Surrogate-model predictions

At the estimated r2SCAN+rVV10 level, Fm-3m Au(100) on R-3m LiPb(11-20) shows a work of separation of 1.99 J m-2. According to estimated r2SCAN+rVV10, hexagonal Nb₂GaC(0001) deposited on trigonal Ac₂O₃(0001) (remark: this method failed a lab check: work of separation) has a work of separation of 1.61 J m-2. At the estimated r2SCAN+rVV10 level, Im-3m Ir3Ge7(100) on Pnnm CuSe2(101) shows a work of separation of 1.32 J m-2. According to estimated r2SCAN+rVV10, face-centered cubic Pt(110) deposited on tetragonal SnO(001) (remark: this method failed a lab check: work of separation) has a work of separation of 2.41 J m-2. According to estimated r2SCAN+rVV10, hexagonal WC(101̄0) deposited on cubic CuI(110) (remark: this method failed a lab check: work of separation) has a work of separation of 1.16 J m-2. At the estimated r2SCAN+rVV10 level, cubic Cu₃TaSe₄(110) deposited on cubic BeS(110) shows a work of separation of 0.46 J m-2. According to estimated r2SCAN+rVV10, face-centered cubic Pt(111) deposited on cubic TaIr₃(110) has a work of separation of 5 J m-2. According to estimated r2SCAN+rVV10, orthorhombic Ag₃Sn(001) deposited on orthorhombic VB(010) has a work of separation of 3.03 J m-2.